Machine-learning estimates for materials that may not exist (not simulated directly).

* Hf<sub>2</sub>PbPd (No. 8): ML-r²SCAN ω<sub>p</sub> 3.17 eV